| crystal | symmetry | case | method | remark | result |
|---|---|---|---|---|---|
| Bi1 C10 Sn8 Sr1 Zn2 | P$\bar{4}$m2 | - | ML-r2SCAN+rVV10 | - | estimated band gap 0.0 eV |
| Cu1 S2 Y1 | C2 | - | ML-r2SCAN | - | bulk modulus 74 GPa |
| TiAl(101)/fluorite-structured CdF$_{2}$(111) | - | - | ML-r2SCAN+rVV10 with HSE06 band edges | - | electron barrier 0.1 eV |
| Ba2 Ce1 P4 Th1 | P3m1 | - | ML-r2SCAN+rVV10 | - | formation energy -1.5 eV/atom |
| Y(0001) contact to ML TiS$_{3}$ | - | - | ML-r2SCAN+rVV10 with HSE06 band edges | this method failed a lab check | electron barrier 0.0 eV |
| MnIrHf | P-62m | (0001) surface | ML-r2SCAN | - | surface energy 2.2 J/m2 |
| Bi1 La1 O3 | Pnma | - | ML-HSE06 | - | static dielectric constant 30 |
| full-Heusler Co$_{2}$FeAl(100)/tetragonal InGaSb$_{2}$(001) [zincblende (100)] | - | - | ML-r2SCAN+rVV10 with HSE06 band edges | this method failed a lab check | electron barrier 0.1 eV |